Approximate values from a learned model for materials that may not exist (not first-principles results)

Within ML-r2SCAN+rVV10, ThTe2Br2 (2L) (remark: this method failed a lab check) is found to have a work of separation W_sep of 0.23 J m-2.

glassy Mg0.44Si0.36La0.13Ta0.07Ox was studied in ML-r2SCAN (remark: a learned potential made the glass), where its formation energy E_f equals -3.1 eV per atom.

the Ca4GeS5 (110) surface (space group I4) (from the bulk band edges) was studied in ML-HSE06, where its E_vac − E_VBM equals 5.2 eV.

the C22H18O8 (10-1) surface (space group P-1) was studied in an ML model of the study of adsorption in HSE06 (starting from r2SCAN+rVV10's structures), where its energy of adsorption of CO from the Heyd–Scuseria–Ernzerhof (HSE06) functional equals -0.1 eV.